* a-As$_{17}$Ga$_{27}$In$_{16}$Se$_{40}$: ML-r2SCAN+rVV10 (remark: a learned potential made the glass) ΔE$_f$ -0.4 eV/atom
* hexagonal Ni$_6$Ge$_2$B(10$\bar{1}$0) surface (space group P$\bar{6}$2m, hexagonal): an ML model of the study of adsorption in HSE06+D4 (starting from r2SCAN's structures) energy change on chlorine adsorption using the HSE06 hybrid functional with Grimme's D4 dispersion -1.5 eV
* LaBTe3 (space group Pmn21): ML-r2SCAN+rVV10 formation enthalpy -0.8 eV/atom
* ScGe on diamond(111): ML-r2SCAN with HSE06 band edges (remark: this method failed a lab check) electron injection barrier 4.0 eV
* tetragonal Sr$_{12}$Hf$_6$Zr$_5$TiO$_{36}$ (space group P4/mmm, tetragonal): ML-r²SCAN (remark: without LO-TO splitting) highest Γ-point phonon frequency 851 cm-1
* InAs–In$_{0.6875}$Al$_{0.3125}$As$_{0.875}$Sb$_{0.125}$ heterointerface, (110) orientation, at the in-plane lattice constant of InAs$_{0.125}$P$_{0.875}$: ML-HSE06 + SOC (remark: this method failed a lab check) VBO (InAs relative to In$_{0.6875}$Al$_{0.3125}$As$_{0.875}$Sb$_{0.125}$) 0.1 eV
* orthorhombic SrPd$_2$Ge (space group C222$_1$, orthorhombic): ML-r²SCAN Drude plasma frequency 3.2 eV
* monoclinic Ca$_8$PdAu$_2$ (space group C2/m, monoclinic): ML-r²SCAN Drude plasma frequency 2.8 eV
* a-Ge$_{22}$Mg$_{19}$Te$_{59}$: ML-r2SCAN with HSE06's shift (remark: a learned potential made the glass; this method failed a lab check) predicted Tauc gap 0.9 eV
* a-Pb$_{22}$Se$_{78}$: ML-r2SCAN with HSE06's shift (remark: a learned potential made the glass; this method failed a lab check) predicted Tauc gap 1.1 eV
* hexagonal Ti$_5$CuGa$_3$ (space group P6$_3$/mcm, hexagonal): ML-GGA-PBEsol predicted band gap E$_g$ 0.0 eV
* Cu (space group Fm-3m), dilute Sn solute: ML-r²SCAN enthalpy of solution from the pure element 0.5 eV
* triclinic Cs$_2$H$_3$AsSeO$_8$ (space group P$\bar{1}$, triclinic), at 300 kelvin: ML-r²SCAN k$_L$ (no isotope scattering) 0.6 W/(m·K)
* CaSnO$_3$–Ba$_x$Pb$_{1-x}$ZrO$_3$ (x = 0.5) heterointerface, (001) orientation, at the in-plane lattice constant of Ba$_{0.5}$Pb$_{0.5}$GeO$_3$: an ML model of a dielectric-dependent hybrid + SOC (remark: this method failed a lab check) CBO (Ba$_{0.5}$Pb$_{0.5}$ZrO$_3$ relative to CaSnO$_3$) 0.2 eV
* α-chromium, isolated Ag solute atom: ML-r²SCAN enthalpy of solution from the pure element 1.9 eV
* orthorhombic BiSF (space group Pnma, orthorhombic): ML-HSE electronic contribution to the dielectric constant 7.4
* tetragonal Al$_2$In$_3$CoF$_{18}$ (space group I4$_1$/amd, tetragonal), aluminum-site magnesium: ML-r2SCAN with HSE06 band edges (remark: further charges may be stable) charge-state transition level (0/-1) referenced to the VBM 2.1 eV
* bilayer TaRuS$_4$: ML-r2SCAN+rVV10 (remark: this method failed a lab check) work of separation W$_{sep}$ 0.36 J/m^2
* Tl2PuF6 (space group P42/mnm): ML-G0W0 with spin-orbit coupling predicted band gap E$_g$ 4.5 eV
* amorphous SiO$_2$/HfO$_2$ stack with an oxide layer whose cations are 75% yttrium and 25% lead: ML-r²SCAN (remark: a learned potential made the glass; this method failed a lab check; the HfO2 is largely crystalline) V$_{th}$ shift -0.56 V
* monoclinic Sr$_2$LaLuGa$_2$O$_8$(100) surface (space group P2$_1$, monoclinic): ML-r²SCAN E$_{vac}$ − E$_{VBM}$ 5.5 eV
* hexagonal LiSr$_4$AsTe$_2$Se(0001) surface (space group P6$_3$/mmc, hexagonal), from the bulk band edges: ML-HSE E$_{vac}$ − E$_{VBM}$ 4.1 eV
* a-Sn$_{0.47}$Ga$_{0.37}$In$_{0.16}$O$_{1.735}$: ML-r2SCAN+rVV10 (remark: a learned potential made the glass) density 6.3 g/cm^3
* Si$_2$N$_2$O(110)/Cu$_2$WS$_4$(001) junction: ML-r2SCAN+rVV10 with HSE06 band edges VBO (Si$_2$N$_2$O relative to Cu$_2$WS$_4$) -0.3 eV